Estimated by a model fitted to DFT

Within surrogate HSE06, Br on O's site next to interstitial Ni in polar orthorhombic HfO2 in Pca21 is found to have a fixed-charge binding energy for Br_O(-1) + Ni_i(0) → Br_O–Ni_i(-1) of 0.83 eV.

Within estimated HSE06, the F_O-Te_O pair in corundum (Al2O3) is found to have a defect-pair binding energy for F_O(-1) + Te_O(0) + 2 e⁻ → F_O–Te_O(-3) of 1.39 eV.